Surrogate-model predictions

Task: estimate the ML-r2SCAN+rVV10 result for Cmcm Hf3AlN(010) on Pmmn Ag3Sn(001).
Answer: interface separation energy 3.15 J m⁻²

Q: What does ML-r2SCAN+rVV10 give for C15 NdMg₂(110) with a cubic AuZn(110) overlayer?
A: The interface separation energy is 2.39 J m⁻².

Task: estimate the ML-r2SCAN+rVV10 result for cubic AlAs(110) with a tetragonal AlInAs₂(001) [zincblende (100)] overlayer.
Answer: interface separation energy 0.83 J m⁻²

Q: What does ML-r2SCAN+rVV10 give for cubic NaF(100) with a TiO₂(100) [P4₂/mnm] overlayer?
A: The interface separation energy is 0.21 J m⁻².

Task: estimate the ML-r2SCAN+rVV10 result for the C-terminated WC(0001) (tungsten carbide type)/Rh(111) interface (remark: this method has passed no lab check, and failed one on pairs that react).
Answer: work of interfacial separation per unit area 5.58 J m⁻²

Q: What does ML-r2SCAN+rVV10 give for cubic AlP(110) with an orthorhombic CsPbBr₃(010) overlayer?
A: The interface separation energy is 0.67 J m⁻².

Q: What does ML-r2SCAN+rVV10 give for hexagonal K₃Sb(101̄0) with a bcc Na(111) overlayer (remark: this method failed a lab check: work of separation)?
A: The interface separation energy is 0.39 J m⁻².

Task: estimate the ML-r2SCAN+rVV10 result for Im-3m Cr(110) on R-3m TlBiS2(0001) (remark: this method failed a lab check: work of separation).
Answer: interface separation energy 0.56 J m⁻²

Q: What does ML-r2SCAN+rVV10 give for P4/mmm CoPt(001) on C2/m TaTe2(20-1)?
A: The interface separation energy is 1.63 J m⁻².

Q: What does ML-r2SCAN+rVV10 give for chalcopyrite CaGeN₂(001) with a B2 HoMg(100) overlayer (remark: this method failed a lab check: work of separation)?
A: The interface separation energy is 3.07 J m⁻².

Task: estimate the ML-r2SCAN+rVV10 result for Pm-3m FeCo(110) on P-3m1 La2O2Se(0001) (remark: this method failed a lab check: work of separation).
Answer: interface separation energy 1.27 J m⁻²

Task: estimate the ML-r2SCAN+rVV10 result for orthorhombic Y₃GaO₆(110) with a B₂₇-TiB(210) overlayer (remark: this method failed a lab check: work of separation).
Answer: interface separation energy 1.44 J m⁻²